# Learned estimates of DFT results for known or invented materials (not first-principles results)

1. P63/mmc SrIn2P2(0001) on P42/mnm SnO2(100): ML-r2SCAN+rVV10 with HSE06 band edges band offset VBM(SrIn$_2$P$_2$) − VBM(SnO$_2$) 3.21 eV
2. P3121 GeO2(10-11) on P42/mnm MgH2(110): ML-r2SCAN+rVV10 with HSE06 band edges band offset VBM(GeO$_2$) − VBM(MgH$_2$) -1.82 eV
3. Ar(100)/YCuO$_2$(10$\bar{1}$0): ML-r2SCAN+rVV10 with HSE06 band edges band offset VBM(Ar) − VBM(YCuO$_2$) -5.54 eV
4. PbCl$_2$(101)/CsH(100): ML-r2SCAN+rVV10 with HSE06 band edges band offset VBM(PbCl$_2$) − VBM(CsH) -2.68 eV
5. I4/mmm Ca4P2O(001) on Pm-3m BaZrO3(100): ML-r2SCAN+rVV10 with HSE06 band edges band offset VBM(Ca$_4$P$_2$O) − VBM(BaZrO$_3$) 3.27 eV
6. InI(010)/KLuS$_2$(10$\bar{1}$1): ML-r2SCAN+rVV10 with HSE06 band edges band offset VBM(InI) − VBM(KLuS$_2$) 1.44 eV
7. C2/m Sb2AsS2(20-1) on Ibam Ba2ZnAs2(010): ML-r2SCAN+rVV10 with HSE06 band edges band offset VBM(Sb$_2$AsS$_2$) − VBM(Ba$_2$ZnAs$_2$) -0.12 eV
8. La$_2$O$_2$S(01$\bar{1}$1)/Ni(100) (Fd$\bar{3}$m): ML-r2SCAN+rVV10 with HSE06 band edges band offset VBM(La$_2$O$_2$S) − VBM(Ni) -1.24 eV